A machine-learned model estimated all of the following values to approximate the stated functional; they are not calculations or measurements. Some random noise has been added.

The estimated HSE06 binding energy (energy released when two neutral defects form a neutral pair) for a single Ga atom replacing Ge and the Sc_i defect side by side in SiGe, ordered as zinc blende (the real alloy is random) is 1.4 eV.
Question: For a vacancy with four N on neighbouring lattice sites in germanium after capturing one Pt atom in an interstitial position (remark: all defects neutral), what is the interstitial trapping energy in estimated HSE06? Answer: 0.9 eV.
For the complex binding energy (sum of the two neutral formation energies minus that of the neutral pair) of the defect formed when the Si monovacancy captures an extra Ag atom between lattice sites in Si (Fd-3m), estimated HSE06 yields 3.5 eV.
For a substitutional La atom as a nearest neighbour of a single Br atom replacing Si in silicon, the neutral-pair binding energy expected from estimated HSE06 is 3.3 eV.
Estimated trap binding energy (last interstitial only, all species neutral, positive if trapped) for a vacant site bordered by four Ga in substitutional positions in silicon with an interstitial N atom attached (estimated HSE06): 3.7 eV.
Next is germanium with a single Ti interstitial sitting right next to a single Fe interstitial, where estimated HSE06 puts the complex binding energy (sum of the two neutral formation energies minus that of the neutral pair) at 2.0 eV.
Estimated HSE06 predicts the binding energy for the 1NN complex of Re at a site normally held by Si with substitutional In on the Ge site in SiGe (remark: all defects neutral) to be 0.28 eV.
The entry for a single Na interstitial bound to the Zn4V cluster in germanium records the estimated HSE06 trapping energy (energy released when the neutral cluster binds one more neutral interstitial) as about 2.0 eV.
The short answer is that the estimated HSE06 total binding energy (energy released on assembling the neutral cluster from isolated neutral defects) for a dopant-vacancy complex of composition BeZn2V in Si (Fd-3m) is about 5.1 eV.
Result for the first-neighbour pair formed by Ti at an interstitial site and H on a host lattice site in Si (Fd-3m), estimated HSE06 level, pair stabilization energy (energy saved by combining two neutral defects into a neutral complex): 2.69 eV.
This section concerns silicon with the Zr_Si substitutional defect sitting right next to Co at an interstitial site, whose neutral complex binding energy in estimated HSE06 is 1.6 eV.
The estimated HSE06 result for the total neutral-cluster binding energy of a cluster of one Sn and two As substituted next to a vacancy in silicon is 4.8 eV.
Entry for SiGe (F-43m) containing the H_Ge substitutional defect and the Sc_Si substitutional defect as nearest neighbours: estimated HSE06 association energy (energy released on pairing, with all species neutral) = about 2.6 eV.
